Estimates from a network trained on simulations (not simulated directly).

ML-r2SCAN+rVV10 with HSE06 band edges gives Ca₂GeO₄ (010) on GaSe (0001) [P6₃/mmc], coincidence cell 2 a valence offset (film less substrate) of -1.33 eV.
ML-r2SCAN+rVV10 with HSE06 band edges predicts that I41/amd YVO4(110) on P-31m SrSb2O6(10-11) has a valence offset (film less substrate) of 0.11 eV.